Estimates, from a fitted model

# ML-estimated bulk modulus [GPa]; ML-estimated Debye temperature Θ_D [K]; ML-estimated heat of formation [eV atom⁻¹]; ML-estimated rigidity modulus [GPa]; ML-estimated Young modulus [gigapascals]
HfGe₂SeS₄: 26.9 216 -0.90 18 42.5
P63/mmc In2Ga2Ag: 56 183 -0.05 16 46.0
SrCTi: 58 325 -0.43 32 79
SrPd(CN₂)₂: 52 299 -0.29 21 55
AgFe(SO4)2: 58 377 -1.44 30 77
Pa-3 ZrP₂Se₇: 18.1 172 -0.56 11 27.9
copper gold bismuth selenide Cu₀.₃₅₇Au₀.₀₆₃Bi₂Se₃: 41.5 158 -0.32 17 43.2
C0.9975O0.0025: 442 2205 -0.05 534 1139
ZnPdO2: 153 384 -1.16 53 142
potassium bismuth oxide KBi₃O₅ (Pnma): 32.2 203 -1.36 20 51
SrAl: 32.3 271 -0.24 19 46.6
K₂SeO₃: 24.7 257 -1.67 13 33.4
hafnium titanium carbide Hf₀.₀₈Ti₀.₉₂C₀.₉₆₇: 242 853 -0.97 190 448
RhH₂ (rhodium dihydride): 165 434 0.00 50 131
cerium lanthanum oxide Ce₀.₇₈La₀.₂₂O₁.₉₃₅: 186 440 -3.80 77 206
intermetallic SrNi₅: 118 362 -0.09 56 148
Fd-3m Co₂Te₂O₇: 125 433 -1.25 64 165
cobalt ruthenium oxide Co₀.₀₅Ru₀.₉₅O₂ (P4₂/mnm): 274 568 -1.09 100 259
ytterbium manganese iron oxide YbMn₂Fe₃O₈: 151 470 -2.14 55 149
KHCl₂: 15.1 229 -1.53 8 20.2
Cmcm Ca2Be9Ir3: 130 449 -0.39 74 186
rubidium iron bromide Rb₄FeBr₆: 15.5 142 -1.69 7.0 18.0
sodium cobalt phosphide NaCo₂P₂: 65 368 -0.60 50 124
dysprosium vanadium selenide DyV₄Se₈: 82 276 -1.10 39 96
Pnma Sr₀.₁Pb₀.₉SO₄: 53 277 -1.65 23 56
Ti0.7Zr0.3: 97 321 -0.03 38 100
Cd₂GeS₄: 44.4 236 -0.67 18 49.1
TaC₀.₇₄₄Cd₀.₁₈₆: 245 415 -0.61 140 333
lithium calcium zinc fluoride LiCaZn₂F₇: 70 379 -3.15 28 72
Nb₂P₃Br₁₂: 11.0 138 -0.73 7.3 18.7
CoN2: 230 712 0.24 140 346
Amm2 Ho4Se3O4: 95 273 -3.08 40 101